- strontium thioaluminate (SrAl2S4) (Fddd, orthorhombic), Sr-on-Al antisite defect, at the defect's most favorable μ limit: ML-r²SCAN+rVV10 with HSE06 band edges (remark: further charges may be stable) formation energy with Fermi level in mid gap 1.74 eV
- Bi2Ge2S5 (P-3m1, trigonal), H interstitial: an ML model of the study of a defect (r²SCAN+rVV10, against HSE06's band edges) (remark: further charges may be stable) defect's formation energy in mid-gap, under the growth that favours it 0.75 eV
- silver hexaselenohypodiphosphate (Ag2PSe3) (P212121, orthorhombic), Se-site S, at the defect's most favorable μ limit: ML-r²SCAN with HSE06 band edges (remark: further charges may be stable) formation energy with Fermi level in mid gap 0.01 eV
- Sr2NbN3 (C2/c, monoclinic), Nb-on-Sr antisite defect, at the defect's most favorable μ limit: ML-r²SCAN with HSE06 band edges (remark: further charges may be stable) formation energy with Fermi level in mid gap 1.09 eV
- DyZnPTe (P63mc, hexagonal), H interstitial: an ML model of the study of a defect (r²SCAN, against HSE06's band edges) (remark: further charges may be stable) defect's formation energy in mid-gap, under the growth that favours it 1.35 eV
- Ba3(BO3)As (P63/mmc, hexagonal), Ba-site Fe, at the defect's most favorable μ limit: ML-r²SCAN with HSE06 band edges (remark: further charges may be stable) formation energy with Fermi level in mid gap 2.67 eV
- yttrium(III) fluoride (YF3) (Pnma, orthorhombic), F-site Te: an ML model of the study of a defect (r²SCAN, against HSE06's band edges) (remark: further charges may be stable) defect's formation energy in mid-gap, under the growth that favours it 3.76 eV
- CdNi2(AsO4)2 (P21/c), Li on Cd's site, in the growth that favours it most: ML-r²SCAN with HSE06 band edges (remark: further charges may be stable) formation energy with Fermi level in mid gap 0.86 eV
- MgWO4·H2O (P-1, triclinic), W-site Nb, at the defect's most favorable μ limit: ML-r²SCAN with HSE06 band edges (remark: further charges may be stable) formation energy with Fermi level in mid gap 1.64 eV
- MgZnGeS4 (Fd-3m, cubic), Ge-site Ni, at the defect's most favorable μ limit: ML-r²SCAN with HSE06 band edges (remark: further charges may be stable) formation energy with Fermi level in mid gap 1.21 eV
- Tl4UO5 (I4/m, tetragonal), O-site N: an ML model of the study of a defect (r²SCAN, against HSE06's band edges) (remark: further charges may be stable) defect's formation energy in mid-gap, under the growth that favours it 2.98 eV
- GaBF6 (R-3, rhombohedral), F-site O, at the defect's most favorable μ limit: ML-r²SCAN with HSE06 band edges (remark: further charges may be stable) formation energy with Fermi level in mid gap 1.90 eV
- BaMn2Co6S9 (Cm, monoclinic), Co-site Zn, at the defect's most favorable μ limit: ML-r²SCAN with HSE06 band edges (remark: further charges may be stable) formation energy with Fermi level in mid gap 0.37 eV
- CuBi2AlSe4 (I-4, tetragonal), vacancy on the Al sublattice, at the defect's most favorable μ limit: ML-r²SCAN+rVV10 with HSE06 band edges (remark: further charges may be stable) formation energy with Fermi level in mid gap 0.81 eV
- Ag2SnSSe2 (Cmc21, orthorhombic), S-on-Se antisite defect, at the defect's most favorable μ limit: ML-r²SCAN+rVV10 with HSE06 band edges (remark: further charges may be stable) formation energy with Fermi level in mid gap -0.02 eV
- ZnGaSnSb3 (Cc, monoclinic), Sn interstitial, at the defect's most favorable μ limit: ML-r²SCAN+rVV10 with HSE06 band edges (remark: further charges may be stable) formation energy with Fermi level in mid gap 2.39 eV